Machine-learning estimates, not calculations

One Cu atom in an interstitial position and Y substituting for Si side by side in α-quartz SiO2 was studied in surrogate HSE06, where its binding energy when E_F lies at the valence band's top equals 0.31 eV.
A complex of one C atom in place of a host Si atom and one Co atom in an interstitial position at nearest-neighbour separation in silicon was studied in surrogate HSE06, where its complex binding energy for total charge +1 equals -0.11 eV.
Co migration by the interstitial mechanism in Al2O3 in C2/m (θ-phase, charge +1) was studied in estimated HSE06, where its migration barrier equals 0.27 eV.
Within estimated HSE06, interstitial Mn atoms with charge +2 in Ge (diamond-cubic) is found to have a migration enthalpy of 0.61 eV.
Within estimated HSE06, the Mn_Al-V_N complex in wurtzite AlN is found to have a stabilization energy of the pair in Mn_Al(+1) + v_N(+1) → Mn_Al–v_N(+2) of 0.8 eV.
A complex of a K_Ga substitution and an extra, interstitial Li atom in wurtzite GaN in P63mc was studied in ML-predicted HSE06, where its binding energy (positive if they attract) (K_Ga(-2) + Li_i(+1) → K_Ga–Li_i(-1)) equals 1.33 eV.
Within surrogate HSE06, interstitial Be next to interstitial H in monoclinic HfO2 in P21/c (remark: shallow levels aren't counted) is found to have a transition level for +3/+1 relative to the VBM of 3.16 eV.
Within ML-predicted HSE06, P on Si's site next to interstitial N in 3C-SiC in F-43m is found to have a binding energy with the Fermi level at the valence band's top of -0.46 eV.
Within ML-HSE06, a nearest-neighbor pair of an extra, interstitial H atom and substitutional Ca on the Ge sublattice in α-quartz GeO2 in P3121 (remark: shallow levels aren't counted) is found to have a +2/+1 ionization level above the VBM of 0.36 eV.
Within ML-predicted HSE06, Ti replacing a Ga atom beside Si in place of one O atom in β-Ga2O3 in C2/m is found to have a neutral-state association energy of 0.51 eV.
A nearest-neighbor pair of interstitial nitrogen and substitutional rhenium on the hafnium sublattice in hafnon, HfSiO4 was studied in ML-predicted HSE06, where its binding energy for E_F pinned at mid-gap equals 1.61 eV.
Within surrogate HSE06, Zn in place of one B atom beside a Zn_B substitution in hexagonal BN is found to have a binding energy of the neutral pair of 0.7 eV.